All results below come from a machine-learned surrogate that estimates what the named method would give; none is a calculation or measurement. Some random noise has been added.

With exchange and correlation described by surrogate r2SCAN, the best-site segregation energy (interface minus semiconductor interior) for an interface between Lu and Si(110) containing substitutional Bi on the Si site (remark: an idealized interface) is -1.6 eV.
Note that the surrogate r2SCAN+rVV10 relaxed adhesion energy (work per area to split the interface, minimized over which surface keeps the impurity) for an overlayer of Al(111) on molybdenum disilicide-type MoSi2(101) with a sheet density of 3.7e14 Si atoms per cm² at the buried interface (remark: this method has passed no lab check, and failed one on pairs that react) is 1.81 J/m².
Note on interstitial Cl at the interface of VGe2 on Si(111) (remark: an idealized interface): segregation energy (dopant energy at the best interface site minus that inside the semiconductor) with surrogate r2SCAN is -4.1 eV.
If surrogate r2SCAN is used for a single Al interstitial at the interface of Ge(110) with an overlayer of W (bcc) (remark: an idealized interface), the resulting interface segregation energy (referenced to the dopant inside the semiconductor, negative if the best interface site attracts it) is about -3.2 eV.
If surrogate r2SCAN is used for the Ni2B (relaxed from COD 1511265)/Ge(001) heterointerface hosting Bi on a host lattice site (remark: an idealized interface), the resulting segregation energy (dopant energy at the best interface site minus that inside the semiconductor) is about -1.5 eV.
Evaluating the pair binding energy for the first-neighbour pair formed by a single N atom replacing S and the As_S substitutional defect in ZnS (F-43m) (remark: all defects neutral) with surrogate HSE06 gives 1.2 eV.
Going by surrogate r2SCAN, the best-site segregation energy (interface minus semiconductor interior) for an interface between ZrSi (FeB type) and Ge(110) containing an extra Na atom between lattice sites (remark: an idealized interface) should be -1.2 eV.
For one Mg atom in place of a host Al atom paired with the B_i defect at nearest-neighbour distance in θ-Al2O3, we find the surrogate HSE06 defect binding energy (pair and separate parts all uncharged, positive means bound) to be 6.5 eV.
With surrogate r2SCAN, the segregation energy per atom (most stable interface position minus a position inside the semiconductor) for a single Mo interstitial at the Si(001) face beneath a layer of ScCu (remark: an idealized interface) is -2.7 eV.
[surrogate HSE06] The neutral complex binding energy for Y on the Si sublattice with interstitial Nb as its nearest neighbour in Si (Fd-3m) is 2.5 eV.
The entry for the nearest-neighbour pair of an interstitial Pd atom and interstitial N in CaF2 (Fm-3m) records the surrogate HSE06 complex binding energy (sum of the two neutral formation energies minus that of the neutral pair) as 5.5 eV.
The table lists the surrogate r2SCAN bulk-to-interface segregation energy for the B-on-Ge substitution at the junction of NiSi (MnP type) and Ge(001) (remark: an idealized interface) as -0.6 eV.
For GaP (F-43m) containing the Se-on-P substitution and a single Si atom replacing P as nearest neighbours, surrogate HSE06 gives the neutral-pair binding energy (positive when the pair is more stable than its separate neutral parts) as 2.1 eV.
